Surrogate-model predictions

surrogate r2SCAN+rVV10 gives ScB$_{2}$(10$\bar{1}$1) on top of TaO$_{2}$(100) a W$_{sep}$ of 1.8 J/m².

surrogate r2SCAN+rVV10 gives a film of RuAl(110) on MnP-structured PtSi(210) (remark: this method has passed no lab check, and failed one on pairs that react) a W$_{sep}$ of 3.1 J/m².

surrogate r2SCAN+rVV10 gives VIr$_{3}$(111) on top of Er(10$\bar{1}$0) a W$_{sep}$ of 4.3 J/m².

surrogate r2SCAN+rVV10 gives RbSmS$_{2}$(10$\bar{1}$4) on top of CuInTe$_{2}$(110) a W$_{sep}$ of 0.5 J/m².

surrogate r2SCAN+rVV10 predicts that P63/mmc TaS2(0001) on P4/nmm AgLaOS(001) (remark: this method failed a lab check: work of separation) has a W$_{sep}$ of 1 J/m².

surrogate r2SCAN+rVV10 gives CsH(100) on top of FeSi(100) a W$_{sep}$ of 1.6 J/m².

surrogate r2SCAN+rVV10 gives HoS(100) on top of CsF(100) (remark: this method failed a lab check: work of separation) a W$_{sep}$ of 0.5 J/m².

surrogate r2SCAN+rVV10 predicts that Mo$_{3}$Al$_{2}$C(100) on top of rhombohedral InSe(0001) (remark: this method failed a lab check: work of separation) has a W$_{sep}$ of 1 J/m².

surrogate r2SCAN+rVV10 gives PtTe$_{2}$(0001) on top of BaCu$_{2}$S$_{2}$(101) (remark: this method failed a lab check: work of separation) a W$_{sep}$ of 0.4 J/m².

surrogate r2SCAN+rVV10 predicts that P63/mmc K3As(0001) on P-3m1 ZrSe2(0001) has a W$_{sep}$ of 0.6 J/m².

surrogate r2SCAN+rVV10 gives Ti$_{3}$Al(20$\bar{2}$1) on top of Pt$_{2}$B(10$\bar{1}$0) a W$_{sep}$ of 4.8 J/m².

surrogate r2SCAN+rVV10 predicts that LaPt$_{2}$(111) on top of AlInN$_{2}$(010) [wurtzite (10-10)] (remark: this method failed a lab check: work of separation) has a W$_{sep}$ of 2.9 J/m².

surrogate r2SCAN+rVV10 predicts that P-3m1 PtSe2(0001) on P-62m CaAgAs(0001) (remark: this method failed a lab check: work of separation) has a W$_{sep}$ of 0.7 J/m².

surrogate r2SCAN+rVV10 predicts that I4/mmm MoSi2(110) on R-3m NaRhO2(0001) (remark: this method failed a lab check: work of separation) has a W$_{sep}$ of 0.9 J/m².

surrogate r2SCAN+rVV10 predicts that Fm-3m PtIn2(110) on Pbcn AlTaO4(010) (remark: this method failed a lab check: work of separation) has a W$_{sep}$ of 0.9 J/m².

surrogate r2SCAN+rVV10 predicts that Fm-3m Al(100) on Cmcm NiB(010) has a W$_{sep}$ of 2.6 J/m².

surrogate r2SCAN+rVV10 gives ScRh$_{3}$(100) on top of PrHg(110) a W$_{sep}$ of 3.7 J/m².

surrogate r2SCAN+rVV10 gives DyH$_{2}$(111) on top of InGaSb$_{2}$(001) [zincblende (100)] (remark: this method failed a lab check: work of separation) a W$_{sep}$ of 1.2 J/m².

surrogate r2SCAN+rVV10 gives LiGa(111) on top of LaGa$_{2}$(0001) a W$_{sep}$ of 2 J/m².

surrogate r2SCAN+rVV10 predicts that Pb(001) on Mo-ended MoB2(0001) (rhombohedral MoB2 structure) (remark: this method has passed no lab check, and failed one on pairs that react) has a W$_{sep}$ of 2.4 J/m².

surrogate r2SCAN+rVV10 predicts that TbHg(111) on top of LaNi$_{2}$(111) has a W$_{sep}$ of 3 J/m².

surrogate r2SCAN+rVV10 predicts that NaCl(110) on top of CaSO$_{4}$(001) has a W$_{sep}$ of 0.3 J/m².

surrogate r2SCAN+rVV10 predicts that I4/mcm Mo5Si3(100) on P42/mmc PtS(101) (remark: this method failed a lab check: work of separation) has a W$_{sep}$ of 2.6 J/m².

surrogate r2SCAN+rVV10 gives RuB$_{2}$(110) on top of ScSi(010) a W$_{sep}$ of 2.7 J/m².